Machine-learning estimates, not calculations

According to ML-estimated hybrid DFT (HSE06), a C–F defect pair (C_O–F_i) in o-hafnium dioxide (space group Pca2_1, #29) (remark: shallow levels aren't counted) has a transition level above valence band (+4/+3) of 1.99 eV.